Task: estimate the ML-r2SCAN+rVV10 result for Fm-3m ScSb(100) on I4/mmm Sr4P2O(001) (remark: this method failed a lab check).
Answer: work of separation 0.75 J m-2

Task: estimate the ML-r2SCAN with HSE06 band edges result for Au_i in CuZn2GaSe4 (I-42m, tetragonal) (growth conditions most conducive to defect formation) (remark: further charges may be stable).
Answer: ΔH_f (E_F = E_VBM + E_g/2) 1.79 eV